Surrogate-model predictions

compound, symmetry, case, method, remark, result
zinc-blende gallium antimonide, F-43m, V_Sb–Ge_Ga center, ML-predicted DFT-HSE06, shallow levels aren't counted, transition level (0/2+) above Ev 0.17 eV
theta-alumina, C2/m, Cr_i–Zr_Al center, estimated DFT-HSE06, -, association energy (> 0 is attractive) for Zr_Al¹⁺ + Cr_i¹⁺ -> (Zr_Al–Cr_i)²⁺ -0.35 eV
zirconia, P2_1/c, "interstitial Cr (Cr_i) diffusion, monoclinic, neutral", estimated DFT-HSE06, -, migration barrier 2.37 eV
ordered Hf0.5Zr0.5O2, Pc, "S_O–Li_Hf center, ordered alloy", ML-predicted DFT-HSE06, -, association energy (> 0 is attractive) for Li_Hf³⁻ + S_O⁰ -> (Li_Hf–S_O)³⁻ 0.89 eV